Output of a DFT surrogate for possibly hypothetical materials (not simulated directly).

compound & symmetry & case & theory & remark & result \\
\hline
Sr2IrSIn4 & Fmmm & - & ML-r2SCAN & - & states at Fermi level with spin-orbit coupling 0.419 per eV per atom \\
Ti3SiC2(0001)/SrTa2O6(101) contact & - & - & ML-r2SCAN+rVV10 with HSE06 band edges & this method failed a lab check & hole barrier 4.63 eV \\
YInTe3 & Ama2 & - & ML-r2SCAN + SOC & - & r2SCAN gap with the coupling 0.87 eV \\
C26H22Ta4O6 & P21 & - & ML-r2SCAN+rVV10 shifted to the HSE06 gap & - & onset of direct absorption at 10 per μm 3.14 eV \\
Ba3Cu2O5 & Cm & - & ML-r2SCAN & - & distance to the next conduction band 0.14 eV \\
CdTiO3 & P-1 & - & ML-r2SCAN & - & total infrared intensity 4818 km/mol \\
AgMn3(HNO4)2(NO4) & C2/c & - & ML-r2SCAN+U & - & magnetic moment 0.007 μB per atom \\
Th2Al3Fe7Cu6Pd3 & P4/mbm & - & ML-r2SCAN & - & elastic constant (C11) 204 GPa \\
ErNa3 & Cmce & - & ML-r2SCAN & - & longitudinal sound speed 2.72 km/s \\
BaSe & Pm-3m & at 300 K & ML-r2SCAN & - & frequency below which heat is carried (90%) 114 cm-1 \\
Ti5Si3 & I4/mcm & neutral Ti monovacancy, Ti-rich regime & ML-r2SCAN & - & change of net moment 0.25 μB \\
Ba6Sr5Ca5Te16 & R-3m & - & ML-r2SCAN+rVV10 & - & isochoric specific heat at 298 K 0.222 J/(g K) \\
NiMn10N8 & C2/m & - & ML-r2SCAN & probably metallic, and in good metals electrons carry most of the heat & minimum lattice thermal conductivity 1.77 W/(m K) \\
Sr2AuGa3Si4 & P-4m2 & - & ML-r2SCAN & - & resistivity times mean free path along worst axis 122 ×10⁻¹⁶ Ω m² \\
Rb8Co3O8 & C2/m & - & ML-r2SCAN & - & predicted least direct gap slope with log volume 0.26 eV \\
ScMg2Cu & Cmcm & - & ML-r2SCAN & - & wavelength (dip in reflectance) 457 nm \\
Zr2V5Ir2Hg5 & P4/mmm & - & ML-r2SCAN & - & size of the spin polarisation at Fermi level 0.3 % \\
TlSnOF & Pna21 & - & ML-HSE06 & - & density 6.93 g/cm³ \\
Fe5GeSi4 & P2_12_12_1 & - & ML-PBEsol & - & magnetisation 0.147 T \\
Ca3Fe3TaSi2O14 & P321 & - & ML-r2SCAN+U & - & Young's modulus 82 GPa \\
MgGa18NiPt7 & Cmcm & - & ML-r2SCAN & - & predicted band gap with spin-orbit coupling 0.00 eV \\
Sr3Fe2TiO9 & P4/mmm & - & ML-r2SCAN+U & - & resistivity times mean free path 63.5 ×10⁻¹⁶ Ω m² \\
LaAgOTe & P4/nmm & - & ML-r2SCAN shifted to the HSE06 gap & - & birefringence at long wavelengths 0.036 \\
BiFe3O8 & Cmc21 & - & ML-r2SCAN+U & - & electron density of states mass 2.9 m_e \\